Neural-network predictions for known or invented materials.

ML-HSE run on Y3TaO7 [C2221], Fe on Ta's site (remark: further charges may be stable) finished: transition level above valence band (+1/0) = 0.34 eV
ML-r²SCAN with HSE06 band edges run on K3VO3S [No. 11], F on the S site (remark: further charges may be stable) finished: transition level above valence band (+1/0) = 2.93 eV
ML-r²SCAN with HSE06 band edges run on ordered CaMgGe0.5Si0.5 [No. 99], missing Si atom (remark: further charges may be stable) finished: transition level above valence band (+1/0) = 0.44 eV
ML-r²SCAN with HSE06 band edges run on SrTiN2 [No. 129], S on the N site (remark: further charges may be stable) finished: transition level above valence band (+1/0) = 1.96 eV
ML-HSE run on SiS2 (silicon disulfide) [No. 143], missing S atom (remark: further charges may be stable) finished: transition level above valence band (+1/0) = 0.75 eV
ML-HSE run on ordered Mg0.25Cd0.75Te [No. 38], Rh on the Mg site (remark: further charges may be stable) finished: transition level above valence band (+1/0) = 0.29 eV
ML-HSE run on BaSb2O6 (barium antimonate) [No. 162], F on the O site (remark: further charges may be stable) finished: transition level above valence band (+1/0) = 4.18 eV
ML-r²SCAN with HSE06 band edges run on Mg2TiO4 (magnesium orthotitanate) [No. 36], missing O atom (remark: further charges may be stable) finished: transition level above valence band (+1/0) = 4.10 eV
ML-r²SCAN with HSE06 band edges run on Na2O3 [Fdd2], F on O's site (remark: further charges may be stable) finished: transition level above valence band (+1/0) = 0.70 eV
ML-HSE run on NaDySe2 [R-3m], Br on Se's site (remark: further charges may be stable; 4f levels left out) finished: transition level above valence band (+1/0) = 2.60 eV
ML-HSE run on ordered Mg0.5Zn0.5O [No. 26], F on the O site (remark: further charges may be stable) finished: transition level above valence band (+1/0) = 3.82 eV
ML-DD-RSH-CAM run on KTbS2 [No. 166], missing S atom (remark: further charges may be stable; 4f levels left out) finished: transition level above valence band (+1/0) = 3.40 eV